Machine-learning estimates, not calculations

* monoclinic hafnia (P2_1/c), Ti_Hf–Cu_i complex: surrogate HSE06 (remark: shallow levels aren't counted) (3+/2+) charge transition level above the VBM 0.71 eV
* rutile stannic oxide, P_O–Ni_i complex: ML-estimated HSE06 (remark: shallow levels aren't counted) (3+/2+) charge transition level above the VBM 1.23 eV
* theta-aluminum oxide, Sr_Al–Y_Al complex: estimated HSE06 (remark: shallow levels aren't counted) (0/-) charge transition level above the VBM 1.25 eV
* 2H-tungsten diselenide, Fe_W–Nb_W complex: ML-predicted HSE06 (remark: shallow levels aren't counted) (0/-) charge transition level above the VBM 0.17 eV